Estimated by a model fitted to DFT

cubic ScAl₃(111)/hexagonal TaSi₂(0001) stack by surrogate r2SCAN+rVV10 → separation work 3.4 J m-2
orthorhombic NiB(010)/monoclinic TiO(201) stack by surrogate r2SCAN+rVV10 → separation work 2.59 J m-2
orthorhombic InPO₄(011)/orthorhombic Rh₂O₃(100) stack by surrogate r2SCAN+rVV10 → separation work 1.45 J m-2
tetragonal Mo₂B(001)/monoclinic Ca₃WO₆(010) stack by surrogate r2SCAN+rVV10 (remark: this method failed a lab check: work of separation) → separation work 2.09 J m-2
monoclinic Al₂O₃(100)/cubic Bi₁₂GeO₂₀(110) stack by surrogate r2SCAN+rVV10 → separation work 0.53 J m-2
I4/mmm ZrAl3(001) on P4/nmm PrOI(001) by surrogate r2SCAN+rVV10 (remark: this method failed a lab check: work of separation) → separation work 0.48 J m-2
cubic SmRh(100)/tetragonal BaWO₄(001) stack by surrogate r2SCAN+rVV10 (remark: this method failed a lab check: work of separation) → separation work 1.41 J m-2
hexagonal NbSe₂(0001)/cubic Li(110) stack by surrogate r2SCAN+rVV10 → separation work 2.24 J m-2
orthorhombic Pd₇Se₄(010)/W(110) (Im3̄m) stack by surrogate r2SCAN+rVV10 → separation work 3.45 J m-2
I-4 ZnAl2Te4(100) on F-43m InP(100) by surrogate r2SCAN+rVV10 → separation work 1.31 J m-2
cubic Mo₃Ga(100)/tetragonal ZrO₂(001) stack by surrogate r2SCAN+rVV10 (remark: this method failed a lab check: work of separation) → separation work 1.92 J m-2
cubic LaRu₂(100)/cubic Au(100) stack by surrogate r2SCAN+rVV10 → separation work 2.96 J m-2